crystal	symmetry	theory	lowest plasma frequency [eV]
Sc4AsTeSe2	No. 10	ML-r²SCAN	2.8